Estimated by a model fitted to DFT

{"compound": "SiC", "space_group": "P63mc", "system": "interstitial As diffusion, 4H, charge +1", "method": "surrogate r2SCAN", "hopping barrier for long-range diffusion [eV]": 2.46}
{"compound": "ZrO2", "space_group": "P21/c", "system": "Hf migration by the interstitial mechanism, monoclinic, charge +3", "method": "estimated r2SCAN", "long-range migration barrier [eV]": 2.37}